Machine-learning estimates for possibly hypothetical materials (not first-principles results)

With ML-r²SCAN, we obtain for 96.1Ga$_2$O$_3$-3.9MgO glass (mol%) (remark: a learned potential made the glass) a static dielectric constant of 11.2. Calculations on Sr2MgAl4AgPt4O4 in I-4m2 with ML-r²SCAN yield an E$_{form}$ of -1.94 eV atom⁻¹. Calculations on Si$_{0.66}$Al$_{0.27}$Ca$_{0.07}$O$_{1.49}$N$_{0.203}$ glass with ML-r²SCAN+rVV10 (remark: a learned potential made the glass) yield a formation energy per atom (E$_{form}$) of -2.79 eV atom⁻¹. With ML-HSE06, we obtain for the point defect $\mathrm{Mn_{Zn}}$ in zinc oxide in P6$_3$mc (remark: further charges may be stable) a (+/0) charge transition level above the VBM of 0.94 eV. Calculations on the (110) surface of ErCu2Zn in Fm-3m with ML-r²SCAN yield an adsorption energy of CH$_3$ calculated with the r²SCAN functional of 0.12 eV. Calculations on a dilute Ga dopant in phosphorus in Cmce with ML-r²SCAN+rVV10 yield a heat of solution with respect to the pure elemental solute of 0.54 eV. With ML-r²SCAN+rVV10, we obtain for the (10$\bar{2}$) face of Br1 Cl3 O4 Sb4 in P2$_1$/m a surface energy of 0.25 J/m². With ML-r²SCAN with HSE06 band edges, we obtain for CoSn2 on 6H-SiC(000-1) (remark: this method failed a lab check) an E$_c$ − E$_F$ at the interface of 1.39 eV. With ML-r²SCAN+rVV10, we obtain for Hg6Se5S in C2/m a κ$_L$ (avg., isotopically pure, 300 K, r2SCAN-BTE) of 0.60 W/m·K. With ML-r²SCAN+rVV10, we obtain for bilayer Ge2Sb2Se5 (remark: this method failed a lab check) a W$_{sep}$ of 0.329 J/m². With ML-r²SCAN, we obtain for the (110) face of Cr4 Si3 in Pna2$_1$ a vacuum work function of 4.68 eV. With ML-r²SCAN+rVV10 with HSE06 band edges, we obtain for Fm-3m Cu(100) on R-3c CaCO3(10-14) (remark: this method failed a lab check) an E$_c$ − E$_F$ at the interface of 3.35 eV. With ML-r²SCAN+rVV10, we obtain for As2 B1 Na1 Rb2 in C2/m a hole mass of 1.61 m₀. Calculations on the (10-1) surface of Ta7Al21As3Pd5 in Pm with ML-r²SCAN yield a vacuum work function of 4.35 eV. With ML-r²SCAN, we obtain for Ba1 H6 N3 Rb1 in C2/c a r2SCAN high-frequency relative permittivity of 2.85. With ML-HSE06, we obtain for the (101) face of As2 Hf1 O8 Sr1 in C2/m (from the bulk band edges) an ionization potential (IP) of 8.67 eV.